Machine-learning estimates, not calculations

Mn5Si3-type Ti5Si3(10-10) on top of cubic C(100); estimated r2SCAN+rVV10 (remark: this method failed a lab check: work of separation); work of separation: 4.83 J m-2
Im-3m Fe(110) on I4/m Hf5Te4(110); estimated r2SCAN+rVV10; work of separation: 2.18 J m-2
monoclinic Pt6Si5(001) on top of hexagonal Ho(0001); estimated r2SCAN+rVV10; work of separation: 4.26 J m-2
tetragonal Nb4O5(100) on top of cubic SrTe(100); estimated r2SCAN+rVV10 (remark: this method failed a lab check: work of separation); work of separation: 1.14 J m-2
monoclinic ScNbO4(110) on top of tetragonal Ba3SiO5(112); estimated r2SCAN+rVV10; work of separation: 1.18 J m-2
cubic Ta3Al2C(100) on top of body-centered cubic Nb(100); estimated r2SCAN+rVV10; work of separation: 4.58 J m-2
body-centered cubic Nb(111) on top of tetragonal Ga2AsP(001) [zincblende (100)]; estimated r2SCAN+rVV10 (remark: this method failed a lab check: work of separation); work of separation: 3.69 J m-2
C2/m SrBi2O4(100) on P63mc KSnAs(10-10); estimated r2SCAN+rVV10; work of separation: 0.34 J m-2
3C-Ag(110) on top of orthorhombic LiB3O5(100); estimated r2SCAN+rVV10 (remark: this method failed a lab check: work of separation); work of separation: 0.65 J m-2
Cmcm Fe3Al2Si4(021) on I4/mmm WSi2(001); estimated r2SCAN+rVV10; work of separation: 3.23 J m-2
orthorhombic YSi(111) on top of face-centered cubic Ac(100); estimated r2SCAN+rVV10; work of separation: 1.57 J m-2
cubic V3Sb(100) on top of hexagonal TaB2(10-12); estimated r2SCAN+rVV10; work of separation: 4.16 J m-2
D03 LaMg3(111) on top of body-centered cubic Na(111); estimated r2SCAN+rVV10; work of separation: 0.82 J m-2
tetragonal Bi2O2Te(112) on top of rhombohedral NaLuS2(0001); estimated r2SCAN+rVV10; work of separation: 0.77 J m-2
CsCl-type VTc(110) on top of orthorhombic YGe3(021); estimated r2SCAN+rVV10; work of separation: 3.27 J m-2
hexagonal V2AlC(0001) on top of hexagonal VB2(10-11); estimated r2SCAN+rVV10; work of separation: 5.25 J m-2
tetragonal CoPt(001) on top of orthorhombic K2PtS2(011); estimated r2SCAN+rVV10 (remark: this method failed a lab check: work of separation); work of separation: 1.31 J m-2
trigonal MgI2(01-11) on top of orthorhombic TlF(001); estimated r2SCAN+rVV10; work of separation: 0.39 J m-2
tetragonal MnF2(101) on top of NaCl-type TbN(100); estimated r2SCAN+rVV10; work of separation: 1.31 J m-2
orthorhombic SrHfO3(010) on top of orthorhombic Sr2Nb2O7(010); estimated r2SCAN+rVV10; work of separation: 1.25 J m-2
cubic Laves phase NdMg2(111) on top of trigonal Hf2N2S(0001); estimated r2SCAN+rVV10 (remark: this method failed a lab check: work of separation); work of separation: 2 J m-2
orthorhombic InI(001) on top of orthorhombic ZnCl2(110); estimated r2SCAN+rVV10; work of separation: 0.45 J m-2
hexagonal YSi2(10-10) on top of tetragonal Ti5Te4(100); estimated r2SCAN+rVV10; work of separation: 0.5 J m-2
orthorhombic MoGe2(001) on top of rhombohedral AlF3(10-14); estimated r2SCAN+rVV10 (remark: this method failed a lab check: work of separation); work of separation: 0.74 J m-2
trigonal HfTe2(0001) on top of D03 LaMg3(111); estimated r2SCAN+rVV10; work of separation: 1.23 J m-2
matlockite-type NdOCl(001) on top of tetragonal GeO2(100); estimated r2SCAN+rVV10; work of separation: 0.35 J m-2
tetragonal PdHg(101) on top of orthorhombic CaTi2O4(010); estimated r2SCAN+rVV10; work of separation: 2.01 J m-2
tetragonal TiH2(101) on top of cementite-type Cr3C(011); estimated r2SCAN+rVV10; work of separation: 3.61 J m-2
fcc Cu(111) on top of tetragonal Sr4P2O(001); estimated r2SCAN+rVV10 (remark: this method failed a lab check: work of separation); work of separation: 1.21 J m-2
Ta2Si(101)–Cr(110) interface; estimated r2SCAN+rVV10 (remark: this method has passed no lab check, and failed one on pairs that react); work of separation: 4.66 J m-2
tetragonal ZnF2(100) on top of rhombohedral InF3(01-12); estimated r2SCAN+rVV10; work of separation: 0.95 J m-2
hexagonal YSi2(10-10) on top of trigonal Li2CeP2(10-11); estimated r2SCAN+rVV10 (remark: this method failed a lab check: work of separation); work of separation: 1 J m-2